Rough figures, taken from calculations and perturbed at random

approximate r2SCAN predicts that the interstitial In atom carrying total charge +1 in rhombohedral YOF has a migration barrier (within the (0 0 1) plane) of 1.21 eV. approximate HSE06 predicts that a Ti atom occupying a Hf site beside substitutional Al on the Si sublattice in hafnon (HfSiO4) has a +1/0 charge-state transition energy above the VBM of -0.05 eV. approximate HSE06 predicts that a nearest-neighbor pair of a H_i interstitial and silicon on the yttrium site in cubic Y2O3 has a pair binding energy (Si_Y(+1) + H_i(-1) → Si_Y–H_i(0)) of 0.37 eV. approximate HSE06 gives a complex of gallium replacing a tin atom and a gallium atom occupying a tin site in tetragonal SnO a binding energy (positive if they attract) (Ga_Sn(0) + Ga_Sn(0) → Ga_Sn–Ga_Sn(0)) of 0.73 eV. approximate HSE06 predicts that the 1NN complex of Sc occupying one Al site with substitutional O on the N site in wurtzite AlN has a transition level above valence band (+1/0) of 4.67 eV. approximate HSE06 predicts that a complex of S at a site normally held by O and In on the Hf sublattice at nearest-neighbour separation in baddeleyite-type HfO2 (remark: a level of In_Hf–S_O may be missing) has a thermodynamic charge transition level (+3/+1) from the valence band of 2.11 eV. approximate r2SCAN predicts that interstitial H in rock-salt TaC has a diffusion barrier (in all three dimensions) of 0.59 eV. approximate HSE06 predicts that C on O's site next to Cl on O's site in α-Al2O3 has an association energy for C_O(-1) + Cl_O(+1) → C_O–Cl_O(0) of 0.91 eV. approximate HSE06 gives C on O's site next to S on O's site in α-quartz SiO2 (space group P3221) (remark: C_O–S_O(+3) may not be converged) a binding energy (positive if they attract) (C_O(+2) + S_O(+1) → C_O–S_O(+3)) of 1 eV. approximate HSE06 gives the nearest-neighbour configuration of the H interstitial and the N monovacancy in cubic BN (remark: v_N–H_i can rearrange into a lower defect; v_N can rearrange into a lower defect) a stabilization energy of the pair in v_N(+1) + H_i(-1) → v_N–H_i(0) of 4.34 eV. approximate HSE06 predicts that Mg on Zr's site next to Sc on Zr's site in monoclinic ZrO2 has a binding energy of the pair in charge state -3 of -0.48 eV. approximate HSE06 predicts that a vacancy of Ge next to interstitial H in rutile GeO2 (remark: the host may rearrange around v_Ge–H_i(+1); the host may rearrange around v_Ge–H_i(0); v_Ge–H_i can rearrange into a lower defect) has a +1/0 thermodynamic level (from VBM) of 1.07 eV. approximate HSE06 gives a C atom occupying a Ga site paired with a missing N atom in wurtzite GaN (remark: C_Ga–v_N can rearrange into a lower defect) a CBM-referenced depth of ε(+1/0) of 0.03 eV. approximate HSE06 gives C on Si's site next to N on C's site in 3C-SiC an equilibrium binding energy at mid-gap of 0.17 eV. approximate HSE06 gives the N_As-Te_As pair in zinc-blende GaAs (remark: the host may rearrange around N_As–Te_As(-1); at or just beyond a band edge in HSE06) a ε(+1/-1) − E_V of 0.82 eV. approximate HSE06 gives a nearest-neighbor pair of a Li_i interstitial and Zn substituting for Ga in monoclinic Ga2O3 a complex binding energy, Zn_Ga(-1) + Li_i(+1) → Zn_Ga–Li_i(0) of 0.38 eV. approximate r2SCAN gives vacancy-mediated selenium diffusion in Si (space group Fd-3m) (diamond-cubic, on Si's site, paired with a vacancy of Si, charge +1, unpaired electrons: 1) (remark: The lowest form's or the saddle's largest moves, in the smaller cell and then in HSE06, add up to over 0.8 Å, so HSE06's value is less sure) a kinetic barrier to long-range diffusion (in all three dimensions) of 1.92 eV. approximate HSE06 predicts that Al vacancy in zinc-blende AlAs (space group F-43m) (remark: v_Al can rearrange into a lower defect) has a 0/-1 ionization level above the VBM of 1.02 eV. approximate HSE06 gives migration of interstitial Au in ZnSe (space group F-43m) (zinc-blende, charge +1) a long-range migration barrier (in all three dimensions) of 0.51 eV. approximate HSE06 gives the H_i-H_i complex in zinc-blende GaP (remark: at or just beyond a band edge in HSE06) a transition level for +2/0 relative to the VBM of 0.06 eV. approximate HSE06 gives a single Si vacancy directly beside the V_O defect in zircon-type ZrSiO4 (remark: v_O–v_Si can rearrange into a lower defect; v_Si can rearrange into a lower defect) a binding energy (positive if they attract) (Fermi level at mid-gap) of 5.53 eV. approximate HSE06 predicts that the C_N-P_Si complex in β-Si3N4 has an energy of the +1/0 transition below the conduction band bottom of 5.21 eV. approximate HSE06 predicts that K in interstitial configuration in charge state +1 in InGaZnO4 (ordered crystalline) (remark: r2SCAN's barrier changed by -0.36 eV from the smaller supercell to the larger, so it may not be converged in the cell's size; In r2SCAN a form with the displaced host atom further from the guest, or the host further rearranged, lies up to 0.2 eV below the lowest compact form) has a migration barrier (along [0 1 0]) of 1.23 eV. approximate HSE06 gives N_O with a neighbouring V_O [+1] in La2O3 (space group P-3m1) (hexagonal) a migration barrier (within the (0 0 1) plane) of 0.59 eV.